Estimates for ideal, clean interfaces

film of Pm-3n Mo₃Si(110) on Pnma Sr₃GeO(100) by ML-r2SCAN+rVV10 (remark: this method failed a lab check: work of separation) => work of separation (WoS) 2.23 J/m2
film of Pnma GdAlO₃(100) on Fd-3m C(110) by ML-r2SCAN+rVV10 => work of separation (WoS) 1.68 J/m2
film of P6/mmm MgB₂(0001) on Fm-3m Rh(110) by ML-r2SCAN+rVV10 => work of separation (WoS) 5 J/m2
film of P6/mmm YGa₂(11-20) on P2₁3 PdGa(100) by ML-r2SCAN+rVV10 => work of separation (WoS) 2.29 J/m2
Fm-3m RbH(100) on I4/mmm Rb2CaH4(001) by ML-r2SCAN+rVV10 => work of separation (WoS) 0.17 J/m2
Pbcn V2C(110) on R-3c GaF3(01-12) by ML-r2SCAN+rVV10 (remark: this method failed a lab check: work of separation) => work of separation (WoS) 2.59 J/m2
film of P6/mmm NbB₂(11-20) on Fd-3m Si(100) by ML-r2SCAN+rVV10 (remark: this method failed a lab check: work of separation) => work of separation (WoS) 2.62 J/m2
Pm-3m TbHg(111) on Pm-3m LaZn(110) by ML-r2SCAN+rVV10 => work of separation (WoS) 2.02 J/m2
P63/mmc Ta2AlC(0001) on I4/mmm WSi2(110) by ML-r2SCAN+rVV10 => work of separation (WoS) 5.21 J/m2
film of P6₃/mmc ScTe(10-13) on C2/m Ni₃Sn₄(001) by ML-r2SCAN+rVV10 => work of separation (WoS) 1.85 J/m2
film of Fd-3m LaRu₂(111) on P4₂/mnm MgF₂(101) by ML-r2SCAN+rVV10 (remark: this method failed a lab check: work of separation) => work of separation (WoS) 0.87 J/m2
Pnma PdSi(011) on C2/c Cu6Sn5(001) by ML-r2SCAN+rVV10 => work of separation (WoS) 2.07 J/m2
P42/nmc ZrO2(100) on Fm-3m RbH(110) by ML-r2SCAN+rVV10 => work of separation (WoS) 0.95 J/m2
film of Im-3m Ta(110) on Fd-3m YIr₂(111) by ML-r2SCAN+rVV10 => work of separation (WoS) 4.2 J/m2
Al₃Sc(111) deposited on MoC(10−11) by ML-r2SCAN+rVV10 (remark: this method has passed no lab check, and failed one on pairs that react) => interfacial cleavage energy 3.35 J/m2
film of I4₁md NbP(001) on F-43m TiNiSn(110) by ML-r2SCAN+rVV10 (remark: this method failed a lab check: work of separation) => work of separation (WoS) 3.81 J/m2
Fm-3m Co2MnAl(100) on Fd-3m LaRu2(111) by ML-r2SCAN+rVV10 => work of separation (WoS) 3.21 J/m2
film of Pbcn FeAl₃Si₂(001) on Fd-3m Si(100) by ML-r2SCAN+rVV10 (remark: this method failed a lab check: work of separation) => work of separation (WoS) 2.28 J/m2
Os(0001) deposited on SrO(001) by ML-r2SCAN+rVV10 (remark: this method failed a lab check: a work of adhesion's change between two substrates) => interfacial cleavage energy 1.02 J/m2
film of Pm-3m HoTl(100) on F-43m BN(110) by ML-r2SCAN+rVV10 (remark: this method failed a lab check: work of separation) => work of separation (WoS) 2.09 J/m2
I4/mmm MoSi2(110) on Pm-3m PrHg(100) by ML-r2SCAN+rVV10 => work of separation (WoS) 2.88 J/m2
film of Im-3m Ta(110) on Pnma P₂O₅(100) by ML-r2SCAN+rVV10 (remark: this method failed a lab check: work of separation) => work of separation (WoS) 0.69 J/m2
Pnnm Bi2O2S(110) on R-3m RbLaS2(0001) by ML-r2SCAN+rVV10 => work of separation (WoS) 0.27 J/m2
film of Fm-3m Ni(111) on Pnna BiNbO₄(110) by ML-r2SCAN+rVV10 (remark: this method failed a lab check: work of separation) => work of separation (WoS) 1.55 J/m2
I-43m Li3NbO4(100) on C2/m Ga2O3(100) by ML-r2SCAN+rVV10 => work of separation (WoS) 1.59 J/m2
Fm-3m Ag(111) on Pnnm RuP2(010) by ML-r2SCAN+rVV10 (remark: this method failed a lab check: work of separation) => work of separation (WoS) 1.88 J/m2
film of P-3m1 Sb₂Te(0001) on Im-3m Mo(110) by ML-r2SCAN+rVV10 => work of separation (WoS) 2.01 J/m2
film of Pm-3m FeCo(110) on P6/mmm LaZn₅(11-21) by ML-r2SCAN+rVV10 => work of separation (WoS) 3.12 J/m2
Os(0001) deposited on CaTiO₃(100) by ML-r2SCAN+rVV10 (remark: this method failed a lab check: a work of adhesion's change between two substrates) => interfacial cleavage energy 1.34 J/m2
Im-3m Mo(100) on Fm-3m KCl(100) by ML-r2SCAN+rVV10 (remark: this method failed a lab check: work of separation) => work of separation (WoS) 0.46 J/m2
film of Pm-3n Mo₃Ga(100) on P-31c Ti₆O(10-10) by ML-r2SCAN+rVV10 => work of separation (WoS) 4.89 J/m2
Pm-3m YbPd(110) on P63/mmc NbSe2(0001) by ML-r2SCAN+rVV10 => work of separation (WoS) 1.88 J/m2